Estimates, from a fitted model

# ML-estimated heat of formation [eV/atom]
TaAgH6S3O15 | -1.5
Ho11.71Al1.29Ru | -0.24
Cr3N2 | -0.52
Rb2NaLaBr6 | -2.1
Cu3S2 | -0.27
Cr1.05Se0.1Te0.9 | -0.38
K2MnFeO4 | -1.9
RbCN | -0.32
TbOF | -4.2
Sc2Ag2SnSe6 | -1.0
CoPb (P63/mmc) | 0.15
Rb3P | -0.34
SrSn0.91Al0.09O3 | -2.7
Rb8SiTe6 | -1.1
ZrI4 | -1.0
MgH8Ga2 | 0.00
K3WN3 | -0.54
Y2Sb | -1.0
La2FeN3 | -1.3
AlI | -0.49
Zr0.92Si0.08O2 | -3.8
Ba4SnO6 | -2.8
Ga5Ru13 | -0.11
K2B29 | -0.12
TiN0.816P0.144 | -1.7
ErSb3 | -0.60
SrAs2 | -0.8
FeP3 | -0.41
I3HgRb | -0.9
YPd2 | -0.8
K2MgCrCl7 | -2.0
TiCd9 | -0.03